LiAlAs2 [P-421m], (100) surface, from the bulk band edges by ML-DFT-r2SCAN → E_vac − E_VBM 5.15 eV
tetragonal AgMg2InSe4 [I-42m, no. 121], Ag diffusing interstitially, ion charge: 1, path: the easiest by ML-HSE06 on a learned potential's paths → diffusion barrier 0.25 eV
orthorhombic Zr3ThCu8 (011) surface [Pmm2, no. 25] by ML-DFT-r2SCAN → surface energy γ 1.69 J/m^2
amorphous As67Y33 oxynitride with 32% N by an ML model of a learned potential → density 4.63 g/cm3
Fe-Co-Mg-Ca glass (26 at.% Co, 24 at.% Mg and 22 at.% Ca, balance Fe) by ML-DFT-r2SCAN (remark: a learned potential made the glass) → ΔE_form 0.13 eV atom⁻¹
orthorhombic La3Pt2Mg2Si4 [Immm, no. 71], neutral La vacancy (VLa), La-rich by ML-DFT-r2SCAN → ΔE_f 4.38 eV
Mo2InGe3 [P3212], (11-21) surface by ML-DFT-r2SCAN → surface energy γ 1.43 J/m^2
valentinite (antimony sesquioxide), substitutional N impurity at the O site (NO) by ML-r²SCAN with HSE06 band edges (remark: further charges may be stable) → donor level (+/0) above E_v 0.51 eV